Estimates for ideal, clean interfaces

| crystal | theory | remark | result |
|---|---|---|---|
| I4/mcm Mo5Ge3(101) deposited on P63/mmc osmium(0001) | ML-estimated r2SCAN+rVV10 | - | work of separation (WoS) 4.9 J/m2 |
| Pnnm Zr2Se(100) deposited on Pm-3m HfRu(100) | ML-estimated r2SCAN+rVV10 | - | work of separation (WoS) 3.28 J/m2 |
| Fddd silver selenate (001) deposited on P63mc indium nitride (10-10) | ML-estimated r2SCAN+rVV10 | - | work of separation (WoS) 1.22 J/m2 |
| P-31c Ti3O(0001) deposited on Fd-3m PrMg2(100) | ML-estimated r2SCAN+rVV10 | - | work of separation (WoS) 2.72 J/m2 |
| R-3m Pt2Te3(0001) on P-6m2 MoP(0001) | ML-estimated r2SCAN+rVV10 | - | work of separation (WoS) 2.44 J/m2 |
| Fd-3m YPt2(110) deposited on I4/mcm dimolybdenum boride (101) | ML-estimated r2SCAN+rVV10 | - | work of separation (WoS) 4.63 J/m2 |
| Au(111) on ZnF2(100) (rutile structure) | ML-estimated r2SCAN+rVV10 | this method has passed no lab check, and failed one on pairs that react | interfacial cleavage energy 0.39 J/m2 |
| P4/mmm NbRu(111) deposited on P4/mmm iron palladium (101) | ML-estimated r2SCAN+rVV10 | - | work of separation (WoS) 3.93 J/m2 |
| Pm-3m Ti3AlC(110) deposited on Immm Sr2PdO3(001) | ML-estimated r2SCAN+rVV10 | this method failed a lab check: work of separation | work of separation (WoS) 3.09 J/m2 |
| R-3m Ti8C5(0001) deposited on P4/mmm FeNi(001) | ML-estimated r2SCAN+rVV10 | - | work of separation (WoS) 4.98 J/m2 |
| C2/c Pd5B2(100) deposited on Fd-3m LuIr2(110) | ML-estimated r2SCAN+rVV10 | - | work of separation (WoS) 3.94 J/m2 |
| F-43m cadmium selenide (110) deposited on I41/a strontium molybdate (112) | ML-estimated r2SCAN+rVV10 | - | work of separation (WoS) 0.37 J/m2 |